Machine-learning estimates, not calculations

Crystal, Method, Remark, Result
orthorhombic CsO(010) on top of trigonal CaI2(0001), ML-r2SCAN+rVV10, -, work of interfacial separation 0.27 J m⁻²
Pm-3m BaMoO3(111) on Pnma LaRhO3(110), ML-r2SCAN+rVV10, this method failed a lab check: work of separation, work of interfacial separation 3.97 J m⁻²
orthorhombic W2C(101) on top of hexagonal NbB2(10-11), ML-r2SCAN+rVV10, -, work of interfacial separation 3.85 J m⁻²
orthorhombic CaTi2O4(010) on top of trigonal Hf2N2S(01-11), ML-r2SCAN+rVV10, this method failed a lab check: work of separation, work of interfacial separation 2.08 J m⁻²
cubic HfRu(110) on top of rhombohedral LaAlO3(01-12), ML-r2SCAN+rVV10, this method failed a lab check: work of separation, work of interfacial separation 1.79 J m⁻²
tetragonal BiOBr(001) on top of cubic PbSe(100), ML-r2SCAN+rVV10, -, work of interfacial separation 0.29 J m⁻²
trigonal ZrTe2(0001) on top of orthorhombic NiGe(101), ML-r2SCAN+rVV10, -, work of interfacial separation 1.01 J m⁻²
orthorhombic AlTaO4(010) on top of tetragonal SnO2(100), ML-r2SCAN+rVV10, -, work of interfacial separation 1.04 J m⁻²
Sr-terminated SrMoO3(001) with a Ba(110) overlayer, ML-r2SCAN+rVV10, "this method has passed no lab check, and failed one on pairs that react", work of separation (WoS) 0.85 J m⁻²
tetragonal NbAs(101) on top of β-W(111), ML-r2SCAN+rVV10, -, work of interfacial separation 4.65 J m⁻²
P-3m1 Ta2C(0001) on P63/mmc Re(10-11), ML-r2SCAN+rVV10, -, work of interfacial separation 6.43 J m⁻²
P-6m2 MoP(10-11) on Fm-3m Cu(110), ML-r2SCAN+rVV10, -, work of interfacial separation 3.14 J m⁻²